Machine-learning estimates, not calculations

Formula & Space group & Case & Theory & Result \\
\hline
α-quartz SiO2 & - & C on O's site next to a vacancy of Si & ML-estimated HSE06 & binding energy (positive if they attract) (C_O(+2) + v_Si(0) → C_O–v_Si(+2)) 10.2 eV \\
InGaZnO4 & P2/m & Sb substituting for In beside B in place of one Zn atom, an ordered alloy & ML-HSE06 & pair binding energy (B_Zn(+1) + Sb_In(+2) → B_Zn–Sb_In(+3)) -0.43 eV \\
zinc-blende InP & - & Te on P's site next to Ti on In's site & ML-predicted HSE06 & binding energy with pair and constituents neutral 0.19 eV \\
zircon-type HfSiO4 & - & Mg substituting for Si paired with a Fe interstitial & estimated HSE06 & neutral-state association energy 6.48 eV \\
cubic BN & - & C on N's site next to Y on B's site & estimated HSE06 & binding energy in the neutral charge state 0.69 eV \\
cubic diamond (C) & - & complex of boron substituting for carbon and an indium atom occupying a carbon site & ML-HSE06 & binding energy with the Fermi level at mid-gap -1 eV \\
wurtzite GaN & P63mc & As_Ga-Ti_Ga complex & surrogate HSE06 & energy gain upon As_Ga(0) + Ti_Ga(0) → As_Ga–Ti_Ga(0) 0.44 eV \\
baddeleyite-type HfO2 & - & As_Hf-Mo_Hf pair & surrogate HSE06 & binding energy (positive if they attract) (between neutral defects) 0.68 eV \\
quartz-type GeO2 & - & S_O substitution beside an indium atom occupying a germanium site & estimated HSE06 & binding energy (positive if they attract) (Fermi level at mid-gap) 0.35 eV \\
silicon & - & Cu interstitial as a nearest neighbour of the Te-on-Si substitution & ML-estimated HSE06 & equilibrium binding energy at mid-gap -0.02 eV \\
monoclinic ZrO2 & - & Ga_Zr-W_Zr complex & ML-HSE06 & binding energy (positive if they attract) (Ga_Zr(0) + W_Zr(+2) → Ga_Zr–W_Zr(+2)) 0.37 eV \\
ceria (CeO2) & Fm-3m & nearest-neighbour configuration of a single N atom replacing O and an extra F atom between lattice sites & estimated HSE06 & complex binding energy, N_O(-1) + F_i(-1) → N_O–F_i(-2) 0.14 eV \\
C-type Y2O3 & - & first-neighbour pair formed by one P atom in place of a host O atom and the Si-on-Y substitution & surrogate HSE06 & fixed-charge binding energy (q = 0) 1.88 eV \\
4H-SiC & - & Cd on the Si sublattice paired with H at an interstitial site at nearest-neighbour distance & ML-predicted HSE06 & pair binding energy (Cd_Si(-2) + H_i(+1) → Cd_Si–H_i(-1)) 2.21 eV \\
rutile (TiO2) & - & complex of the H_i defect and one Zr atom in place of a host Ti atom at nearest-neighbour separation & ML-HSE06 & binding energy (Fermi level at the host's own trapped hole's level) -0.08 eV \\
wurtzite AlN & - & Cl_N-Li_Al pair & ML-HSE06 & binding energy (attraction positive) for Cl_N(+2) + Li_Al(-1) → Cl_N–Li_Al(+1) 2.26 eV \\
alpha-Ge & - & nearest-neighbour pair of Zn occupying one Ge site and the Ni_i defect & ML-HSE06 & binding energy (positive if they attract) (Zn_Ge(-2) + Ni_i(0) + 2 h⁺ → Zn_Ge–Ni_i(0)) 0.74 eV \\
litharge-type SnO & - & Re substituting for Sn next to Nb at a site normally held by Sn & ML-estimated HSE06 & defect-pair binding energy for Nb_Sn(+1) + Re_Sn(+2) → Nb_Sn–Re_Sn(+3) -0.33 eV \\
corundum (Al2O3) & - & nearest-neighbour pair of one Al atom in an interstitial position and Cu at an interstitial site & ML-HSE06 & fixed-charge binding energy for Al_i(+1) + Cu_i(+1) → Al_i–Cu_i(+2) 1.14 eV \\
c-BAs & - & Hf on the B site paired with Sn substituting for B & ML-estimated HSE06 & binding energy of the pair in charge state +1 -0.35 eV \\
zinc-blende GaAs & F-43m & K on Ga's site next to Se on As's site & ML-predicted HSE06 & binding energy at E_F = mid-gap 1.08 eV \\
2H-MoS2 & P63/mmc & Sn on Mo's site next to Ti on Mo's site & ML-estimated HSE06 & binding energy evaluated at the valence band's top 0.09 eV \\
rhombohedral LaAlO3 & - & In substituting for Al paired with the F-on-O substitution at nearest-neighbour distance & ML-predicted HSE06 & pair binding energy for a Fermi level at the valence band's top 0 eV \\
wurtzite ZnO & - & In on the Zn sublattice adjacent to the Cd_Zn substitutional defect & ML-HSE06 & binding energy for Cd_Zn(0) + In_Zn(+1) → Cd_Zn–In_Zn(+1) 0.04 eV \\
bixbyite In2O3 & - & F substituting for O and a single Mn atom replacing In side by side & estimated HSE06 & binding energy (positive if they attract) (between neutral defects) 0.12 eV \\
ZnTe & F-43m & nearest-neighbour pair of an extra F atom between lattice sites and interstitial Cu & surrogate HSE06 & binding energy (attraction positive) for Cu_i(+1) + F_i(-1) → Cu_i–F_i(0) 0.55 eV \\
In0.5Ga0.5As, with In and Ga in alternate (001) planes (the real alloy is mostly random) & - & Si on In's site next to Zr on In's site & estimated HSE06 & binding energy (positive if they attract) (Si_In(+1) + Zr_In(+1) → Si_In–Zr_In(+2)) -0.28 eV \\
hexagonal La2O3 & - & C_O-Li_i complex & ML-predicted HSE06 & Fermi-level-dependent binding energy at mid-gap -0.22 eV \\
Hf0.5Zr0.5O2 in hafnia's polar orthorhombic form, with Hf and Zr in alternate (001) planes & - & As_Zr-Mg_Hf pair & ML-HSE06 & binding energy (positive if they attract) (As_Zr(-1) + Mg_Hf(-2) → As_Zr–Mg_Hf(-3)) 0.04 eV \\
β-Ga2O3 & - & Sn substituting for Ga paired with interstitial C & ML-estimated HSE06 & defect-pair binding energy for Sn_Ga(+1) + C_i(+2) → Sn_Ga–C_i(+3) -0.79 eV \\
β-Si3N4 & - & Sn on Si's site next to a vacancy of N & ML-predicted HSE06 & binding energy (Fermi level at mid-gap) 2.13 eV \\
zinc-blende SiGe & - & B on Si's site next to N on Ge's site, an ordered alloy & ML-predicted HSE06 & association energy for B_Si(-1) + N_Ge(0) → B_Si–N_Ge(-1) 0.02 eV \\